Estimates from a network trained on simulations for known or invented materials (not first-principles results)

PtWSe<sub>3</sub> in #143 by ML-r2SCAN+rVV10 => net moment 0.000 μB/atom
MgZnSn in #194 by ML-r2SCAN meta-GGA => cohesive energy 2.10 eV/atom
Fd-3m Ge(110) on P6322 BaAl2O4(0001) by ML-r2SCAN+rVV10 => shortest distance across 1.95 Å
Ca<sub>2</sub>AcInO<sub>6</sub> in #148 by ML-r2SCAN meta-GGA => vibrational free energy (600 K) -89 meV/atom